Estimates, from a fitted model

For each compound: ML-estimated formation enthalpy per atom [eV/atom]; ML-estimated volume modulus [GPa]; ML-estimated volume per atom [Å³]; ML-estimated shear modulus [GPa]; ML-estimated hardness [gigapascals]
O₃GeSe₄ is -0.65, 20, 20.7, 15.1, 2.3
RhAsO₄ is -1.19, 130, 11.08, 65, 11
CaNi₅ is -0.14, 130, 13.74, 63, 3.8
Ho2SnS5 is -1.65, 80, 20.4, 39.0, 3.8
KAlV4O12 is -2.52, 50, 14.59, 28.3, 5.9
chromium tritelluride (CrTe₃) is -0.27, 39, 26.8, 20.9, 1.9
Rb3WN3 is -0.52, 34, 22.5, 13.6, 2.3
K₉Te₂Au₅Cl₃₂ is -1.17, 14, 28.1, 5.9, 0.68
Ce0.58La0.42O1.9 is -3.80, 170, 14.25, 74, 7.4
Na2SiTe3 is -0.67, 20, 31.1, 8.1, 1.1
Fe₃As is -0.13, 120, 12.53, 48.9, 5.0
K₂CeN₂ is -0.80, 52, 20.3, 26.8, 2.9
TeHg₂ (#164) is -0.08, 33, 29.0, 13.3, 0.41
Mg3(GaO3)2 (Pnnm) is -2.73, 150, 10.43, 82, 10
Mo₃N₂ is -0.37, 350, 11.03, 151, 17
Cs₆Na₃Nd₃XeF₂₀ is -3.36, 35, 19.20, 17.4, 1.9
SiAl is 0.00, 80, 18.38, 47.2, 5.4
ScBr3 is -1.99, 15, 30.5, 10.0, 0.9
MnMoSe₄ is -0.60, 34, 22.6, 18.8, 2.1
CuI2 is -0.23, 18, 32.1, 8.8, 0.79
thallium manganese chloride (TlMnCl₃) is -1.44, 30, 25.5, 14.4, 0.51
Cs₃FeO₃ is -1.62, 33, 23.6, 12.2, 1.8
Eu₂Zr is -0.03, 22, 36.6, 13.5, 0.61
PdPb is -0.36, 90, 20.9, 24.7, 1.9
ZrNb₂ is -0.05, 140, 19.80, 24.1, 3.0
HoRhO₃ is -2.51, 200, 11.29, 84, 13
Tm₄FeS₇ is -2.00, 76, 21.3, 33.8, 3.6
NaClO₂F₂ (#29) is -1.03, 17, 14.67, 9.0, 0.67
OSi is -2.12, 39, 15.57, 35.9, 10
SiTi₂ is -0.72, 140, 15.60, 99, 14
Rb₂WI₆ is -0.85, 13, 40.2, 5.7, 0.8
Cu₂MoO₅ is -1.39, 58, 13.34, 26.6, 4.4